GaAl7O12 (space group R-3), Cl on the O site (Cl(O))
functional: ML-HSE
remark: further charges may be stable
(+/0) donor level above the valence band: 6.34 eV

GaTaO4 (space group P3121), Cr on the Ga site (Cr(Ga))
functional: ML-r2SCAN with HSE06 band edges
remark: further charges may be stable
(+/0) donor level above the valence band: 3.19 eV

Zn2SiO4 (space group Pnma), N on the Si site (N(Si))
functional: ML-DD-RSH-CAM
remark: further charges may be stable
(+/0) donor level above the valence band: 3.75 eV

ZnSn2S5 (space group Cmcm), Zn self-interstitial (Zn(i))
functional: ML-HSE
remark: further charges may be stable
(+/0) donor level above the valence band: 1.49 eV

Mg3FeO4 (space group Pmmm), Sn on the Fe site (Sn(Fe))
functional: ML-HSE
remark: further charges may be stable
(+/0) donor level above the valence band: 2.53 eV

Ca15ZrBeNb3Ga2N19 (space group P-1), N vacancy defect (Vac(N))
functional: ML-HSE
remark: further charges may be stable
(+/0) donor level above the valence band: 2.56 eV

ZnGeO3 (space group R-3), H at an interstitial site (H(i))
functional: ML-r2SCAN with HSE06 band edges
remark: further charges may be stable
(+/0) donor level above the valence band: 4.35 eV

BaCo2Te4 (space group P21/m), O on the Te site (O(Te))
functional: ML-HSE
remark: further charges may be stable
(+/0) donor level above the valence band: 0.19 eV

MgCdTe2 (space group Pmn21), Zn on Mg's site
functional: ML-HSE
remark: further charges may be stable
(+/0) donor level above the valence band: 0.01 eV

NaCaVO4 (space group Cmcm), Co on the vanadium site (Co(V))
functional: ML-HSE
remark: further charges may be stable
(+/0) donor level above the valence band: 1.04 eV

CuInGeSe4 (space group I-4), Sn on the In site (Sn(In))
functional: ML-DD-RSH-CAM
remark: further charges may be stable
(+/0) donor level above the valence band: 1.74 eV

Ba2CaO3 (space group Immm), In on the Ca site (In(Ca))
functional: ML-HSE
remark: further charges may be stable
(+/0) donor level above the valence band: 3.10 eV

Mg2Zn2Si3As6S (space group P1), Br on the S site (Br(S))
functional: ML-r2SCAN+rVV10 with HSE06 band edges
remark: further charges may be stable
(+/0) donor level above the valence band: 1.68 eV

ZnCdMo2O8 (space group P2/c), Mo-on-Cd antisite defect (Mo(Cd))
functional: ML-r2SCAN with HSE06 band edges
remark: further charges may be stable
(+/0) donor level above the valence band: 3.53 eV

Ca2Ag3RuO6 (space group C2/m), Ca self-interstitial (Ca(i))
functional: ML-HSE
remark: further charges may be stable
(+/0) donor level above the valence band: 1.68 eV

Ca9Ga2Sb2Te5As6 (space group P4/n), Te vacancy defect (Vac(Te))
functional: ML-r2SCAN+rVV10 with HSE06 band edges
remark: further charges may be stable
(+/0) donor level above the valence band: 0.58 eV

ScAlO3 (space group Pnma), Zr on the Sc site (Zr(Sc))
functional: ML-r2SCAN with HSE06 band edges
remark: further charges may be stable
(+/0) donor level above the valence band: 5.66 eV

CuF3 (space group Im-3), F vacancy defect (Vac(F))
functional: ML-DD-RSH-CAM
remark: further charges may be stable
(+/0) donor level above the valence band: 3.25 eV

CdSb4Se7 (space group C2/m), H on the Se site (H(Se))
functional: ML-r2SCAN with HSE06 band edges
remark: further charges may be stable
(+/0) donor level above the valence band: 0.56 eV

Sr4As2S (space group I-42d), O on the As site (O(As))
functional: ML-r2SCAN+rVV10 with HSE06 band edges
remark: further charges may be stable
(+/0) donor level above the valence band: 1.50 eV

AlTaO4 (space group I41md), interstitial H
functional: ML-r2SCAN with HSE06 band edges
remark: further charges may be stable
(+/0) donor level above the valence band: 3.66 eV

CdGaAsS (space group R3m), Cl on S's site
functional: ML-HSE
remark: further charges may be stable
(+/0) donor level above the valence band: 1.42 eV

GaVO4 (space group I41/amd), O vacancy defect (Va(O))
functional: ML-DD-RSH-CAM
remark: further charges may be stable
(+/0) donor level above the valence band: 4.46 eV

GaAl3P4 (space group P-43m), P vacancy
functional: ML-r2SCAN with HSE06 band edges
remark: further charges may be stable
(+/0) donor level above the valence band: 1.53 eV

LiNbO3 (space group R3c), Y on Li's site
functional: ML-r2SCAN with HSE06 band edges
remark: further charges may be stable
(+/0) donor level above the valence band: 4.54 eV

Cs2NaAlH6 (space group R-3m), interstitial Al
functional: ML-HSE
remark: further charges may be stable
(+/0) donor level above the valence band: 2.97 eV

AgCuInGaTe4 (space group I-4), Pm on the Cu site (Pm(Cu))
functional: ML-r2SCAN+rVV10 with HSE06 band edges
remark: further charges may be stable; 4f levels left out
(+/0) donor level above the valence band: 0.96 eV

NbS3 (space group P21/c), Br on the S site (Br(S))
functional: ML-HSE
remark: further charges may be stable
(+/0) donor level above the valence band: 0.33 eV

NaTaO3 (space group R-3c), Ta-on-Na antisite defect (Ta(Na))
functional: ML-r2SCAN with HSE06 band edges
remark: further charges may be stable
(+/0) donor level above the valence band: 4.26 eV

SrZr(PO4)2 (space group P-1), Zr-on-Sr antisite defect (Zr(Sr))
functional: ML-HSE
remark: further charges may be stable
(+/0) donor level above the valence band: 5.45 eV

CaMgSi (space group Pnma), Mg self-interstitial (Mg(i))
functional: ML-r2SCAN with HSE06 band edges
remark: further charges may be stable
(+/0) donor level above the valence band: 0.26 eV

In7GeIrO8 (space group F-43m), H at an interstitial site (H(i))
functional: ML-HSE
remark: further charges may be stable
(+/0) donor level above the valence band: 1.43 eV